Machine-learned estimates follow: all values approximate what the named method would give, and none is a calculation or measurement. Some random noise has been added.

Estimated r²SCAN puts the segregation energy for one chromium atom in an interstitial position sitting between the Zr2Ag film and the germanium(001) surface (remark: an idealized interface) at -2.6 eV.
With the estimated HSE functional, the binding energy (positive if they attract) (between neutral defects) for the Ag_{i}–Mo_{i} pair in Si works out to 0.8 eV.
Q: What is the estimated HSE binding energy (neutral defects, energy cost of separating the pair) for O_i-Ca_Al in AlAs? A: 0.8 eV.
Modelling tantalum(110) bonded to β-gallia-structured alumina(100) with 9.2 atoms of boron per square nanometre in between (remark: not checked against measurements) with estimated r²SCAN, one finds that the film-substrate work of separation (including relaxation, with the impurity remaining on the surface where it is more stable) is 0.5 J/m2.
Estimated r²SCAN puts the interfacial dopant segregation energy for the ScIr/silicon(111) interface with an interstitial nitrogen atom (remark: an idealized interface) at about -3.0 eV.
The estimated r²SCAN+rVV10 functional places the relaxed film-substrate work of separation for a film of rhodium(111) on lithium tantalate (10-10) with nitrogen at a dose of 7.1e14 cm^-2 at the interface (remark: this method failed a lab check: a work of adhesion's change between two substrates) at 0.83 J/m2.
We consider the selenium-on-Si substitution at the plane of contact between triiron silicide and SiGe(110) (remark: an idealized interface), for which the estimated r²SCAN segregation energy per dopant atom is about -2.9 eV.
Within estimated HSE, the Eb for neutral pair from neutral constituents (> 0 is attractive) for the complex formed by interstitial Zn and a B-on-Si substitution (Zn_i–B_Si) in zinc-blende SiGe (ordered alloy) comes to 1.6 eV.
When the (Bᵢ–Coᵢ) defect complex in cubic diamond (C) is treated with estimated HSE, the pair binding energy for neutral defects (> 0 is attractive) is 4.6 eV.
For a single carbon atom replacing Si at the SiGe(001) face beneath a layer of palladium (remark: an idealized interface), estimated r²SCAN gives the interface segregation energy (lowest-energy interface site minus semiconductor bulk site) as -0.9 eV.
